# Learned estimates of DFT results for possibly hypothetical materials

When SrV6As4 (P-6m2) is calculated with ML-r2SCAN, the elastic constant (C13) is 54 GPa.
We ran ML-r2SCAN on Te2 Zr5 (C2/c) and found that its permittivity at 633 nm (ε1) is 1.8.
We ran ML-r2SCAN+rVV10 on Bi2 Sn2 Te1 Y5 (Immm) and found that its interband ε2 (1.25 eV) is 13.0.
When Rb2BaBi2O7 (I4/mmm) is calculated with ML-r2SCAN, the net moment is 0.000 μB/atom.
We ran ML-r2SCAN+rVV10 on Sr6Tl2ON (Fm-3m) and found that its density is 5.77 g/cm³.
When Pm-3m MgPd(111) on Pnma Co2Si(101) is calculated with ML-r2SCAN+rVV10, the contact potential is -0.63 eV.
We ran ML-r2SCAN on La2 Mn1 Pt4 Sn3 (P-4m2) and found that its reflectance (633 nm) is 49.0 %.
We ran ML-r2SCAN on LaPtGa2Al (Imm2) and found that its permittivity at 633 nm (ε2) is 21.0.